crystal; theory; remark; W_sep [J/m^2]
ThSiO₄(100) with a NaF(100) overlayer; ML-r2SCAN+rVV10; this method failed a lab check; 0.69
MgTe₂(110) with a ZrB₁₂(110) overlayer, fit 2; ML-r2SCAN+rVV10; this method failed a lab check; 1.49
MgAl₂O₄(111) with a ZrSe₂(0001) overlayer; ML-r2SCAN+rVV10; this method failed a lab check; 0.89
MgGeO₃(110) with a KNO₃(11-20) overlayer; ML-r2SCAN+rVV10; this method failed a lab check; 0.64
LiO(0001) with a NdGa₂(10-12) overlayer; ML-r2SCAN+rVV10; this method failed a lab check; 5.48
Ba₂ZnN₂(001) with a RuAl(111) overlayer; ML-r2SCAN+rVV10; this method failed a lab check; 2.06
Bi₂MoO₆(120) with a hexagonal MoTe₂(0001) overlayer, fit 2; ML-r2SCAN+rVV10; this method failed a lab check; 0.31
C2/c LuNbO4(010) on I4/mmm Ba2ZrS4(001); ML-r2SCAN+rVV10; this method failed a lab check; 0.75
GeS(100) with a Cs₂PtC₂(10-10) overlayer; ML-r2SCAN+rVV10; this method failed a lab check; 0.30
RbErS₂(10-11) with a Ga₂Se₃(010) overlayer, fit 3; ML-r2SCAN+rVV10; this method failed a lab check; 0.56
Ba₂CaWO₆(001) with a tetragonal HfO₂(001) overlayer; ML-r2SCAN+rVV10; this method failed a lab check; 1.51
MgSc₂S₄(100) with an Y₂BiO₂(103) overlayer; ML-r2SCAN+rVV10; this method failed a lab check; 1.24
R3m RbIO3(11-20) on P4/mmm MnAl(101); ML-r2SCAN+rVV10; this method failed a lab check; 1.97
CaP(10-10) with a ScGe₂(010) overlayer; ML-r2SCAN+rVV10; this method failed a lab check; 1.78
Fm-3m YN(100) on Pnma Fe3C(010); ML-r2SCAN+rVV10; this method failed a lab check; 2.37
InP(111)B with a Gd₃Ga₅O₁₂(110) overlayer; ML-r2SCAN+rVV10; this method failed a lab check; 1.56
CsS(010) with a cubic ZnS(110) overlayer; ML-r2SCAN+rVV10; this method failed a lab check; 0.49
BiPO₄(0001) with a hexagonal CdSe(10-10) overlayer; ML-r2SCAN+rVV10; this method failed a lab check; 0.61
Fm-3m Li2Se(110) on I4/mmm RbAgO(110); ML-r2SCAN+rVV10; this method failed a lab check; 0.50
ZnCN₂(110) with a VN(100) overlayer; ML-r2SCAN+rVV10; this method failed a lab check; 0.76
MoSe₂(0001) with a PdS(110) overlayer; ML-r2SCAN+rVV10; this method failed a lab check; 0.35
Im-3m Nb(111) on R-3m PtTe(0001); ML-r2SCAN+rVV10; this method failed a lab check; 2.45
Fm-3m SrF2(111) on P-3m1 Co2AlSi2(0001); ML-r2SCAN+rVV10; this method failed a lab check; 0.77
cubic TaN(100) with a MgS(100) overlayer; ML-r2SCAN+rVV10; this method failed a lab check; 0.95